These calculated values have been blurred a little, so none is exact

compound & space group & system & functional & binding energy (positive if they attract) (Al_Si(-1) + N_O(0) → Al_Si–N_O(-1)) [eV] \\
\hline
quartz (SiO2) & P3221 & defect pair of oxygen-site nitrogen and silicon-site aluminum & approximate HSE06 & -0.04 \\